Q: What does ML-r2SCAN with HSE06's shift give for amorphous Zr75Ti25 oxide (remark: a learned potential made the glass; this method failed a lab check)?
A: The predicted Tauc gap energy ET is 4.4 eV.

Q: What does ML-r2SCAN meta-GGA give for TaWBe₄ (space group P3̄m1)?
A: The predicted energy band gap is 0.0 eV.